ML-r²SCAN gives Sc₄Ru₂RhIn (space group No. 166) an elastic constant (C33) of 196 GPa.
ML-r²SCAN gives ScSe₂Ge₂ (space group No. 139) an elastic constant (C33) of 111 GPa.